- Fe6BiW (P4/mmm): ML-r²SCAN size of the spin polarisation at Fermi level 24 %
- Gd3Fe3Ni8Pt (P1): ML-r²SCAN size of the spin polarisation at Fermi level 45 %
- strontium manganese chromium phosphide (SrMnCrP$_2$) (P4/nmm): ML-r²SCAN size of the spin polarisation at Fermi level 1 %
- rubidium strontium manganese phosphide (RbSrMn$_4$P$_4$) (P3): ML-r²SCAN size of the spin polarisation at Fermi level 1 %
- Al-Cu-Rh-W compound Al$_6$Cu$_2$RhW$_3$ (P4/mmm): ML-r²SCAN size of the spin polarisation at Fermi level 2 %
- Cu-Co-Fe compound CuCoFe$_2$ (Cmcm): ML-r²SCAN size of the spin polarisation at Fermi level 49 %
- iron silicide (FeSi$_8$) (I4/mmm): ML-r²SCAN size of the spin polarisation at Fermi level 1 %
- vanadium molybdenum nitride (V$_6$Mo$_{13}$N$_{20}$) (R3m): ML-r²SCAN size of the spin polarisation at Fermi level 1 %